At the ML-r2SCAN+rVV10 with HSE06 band edges level, P-3m1 Hf2N2S(0001) on P-3m1 BaMg2As2(0001) shows a valence offset (film less substrate) of -0.75 eV.

At the ML-hybrid DFT (HSE06) level, NaLu(STe4)2·H2Te (space group P3_221) shows an estimated band gap of 1.17 eV.

According to ML-HSE06 on a learned potential's paths, oxygen vacancy migration in Fe2O4V (space group C2/m) (ion charge: -2, path: the easiest) has a migration barrier of 0.90 eV.

According to ML-r2SCAN with HSE06 band edges, Ge on O's site in BeO (space group Fm-3m) (in the growth that favours it most) (remark: further charges may be stable) has a formation energy with Fermi level in mid gap of 7.05 eV.

According to ML-r2SCAN+U, Mn6O24P5V5 (space group R-3) has a shear modulus of 63 GPa.

According to ML-DFT (r2SCAN), CsFe2MgMnO8(0001) (space group P6_3/mmc) has a surface energy of 0.34 J/m2.

At the ML model of a learned potential level, amorphous silicon magnesium scandium oxynitride (Mg/(Si+Mg+Sc) = 0.2, Sc/(Si+Mg+Sc) = 0.1, N/(N+O) = 0.21) shows a density of 2.68 g/cm³.

At the ML-r2SCAN with HSE06 band edges level, an aluminum self-interstitial (Al_i) in Al2In5P7Sr2 (space group Cc) (remark: further charges may be stable) shows a transition level above valence band (+1/0) of 1.25 eV.

At the ML-r2SCAN+rVV10 with HSE06 band edges level, Mn vacancy in MnTe (space group P63/mmc) (in the growth that favours it most) (remark: further charges may be stable) shows a formation energy with Fermi level in mid gap of -0.31 eV.

According to ML-DFT (r2SCAN), ordered Ba0.375Ca0.625 (space group Cmmm) has a phonon-limited resistivity at 300 K of 57 μΩ cm.

At the ML-hybrid DFT (HSE06) level, carbon replacing oxygen (C_O) in Cs3IO5 (space group Cmcm) (remark: further charges may be stable) shows a transition level above valence band (0/-1) of 3.42 eV.

According to ML-DFT (r2SCAN), N2ScTa2 (space group R-3m) has a bulk modulus of 259 GPa.

At the ML model of the study of adsorption in HSE06 (starting from r2SCAN's structures) level, Ag7Pd(210) (space group Fm-3m) shows an adsorption energy of O by HSE06 of 1.97 eV.

According to ML-DFT (r2SCAN), Cs10NaNbNp2S14(010) (space group P-1) has an ionization energy of 3.42 eV.

At the ML-DFT (r2SCAN) level, amorphous Si89N11 at 2.543 g/cm³ (remark: a learned potential made the glass) shows a static dielectric constant of 17.9.

At the ML-DFT (r2SCAN) level, the (401) surface of HgV2O6 (space group Cmce) shows a surface energy of 0.36 J/m2.